Estimates, from a fitted model

# ML-estimated thermal conductivity [W/(m K)]; ML-estimated average volume per atom [Å³]
Cr3VO7: 5.2, 10.9
Ag6 Cd5 S2 Se12 Sn3: 0.451, 26
As3 La1 Ni3 O9 Se2: 2.29, 14.5
FeRh₁.₄Co₀.₆S₄: 4.36, 16.7
B2 Fe7 La3 O18: 3.94, 11.4
In2 Rh1: 31.5, 19.4
Co19 P15 Zr8: 5.4, 12.6
Dy1 N6 O19 Ta1: 1.56, 13.7
Ge₀.₉₉Sn₀.₀₁Te: 1.68, 27
Ga1 Lu3 O6: 5.1, 12.8
Ca₀.₈Sr₀.₂F₂: 4.26, 14.0
Al1 Ge7: 19.7, 22
Cd6 F6 Tb1: 2.14, 17.0
B3 Ca4 Er1 S10 (Cm): 1.39, 21
Al1 Li1 S2: 10.4, 19.7
NiH2: 40.3, 5.8
Mn1 Se3 Zr1: 1.57, 23
As3 Nb1 O1 Rb6 (P2₁3): 0.60, 33
Ag₀.₁Cu₀.₉Cl: 0.489, 20
In₀.₉₂Ga₀.₀₈N: 35.6, 15.1
Al2 Mg2 Yb1: 39.5, 23
Sm3OP5: 2.04, 20
Fe4 Sb12 Tm1: 1.46, 22
I3 Sn1: 0.58, 43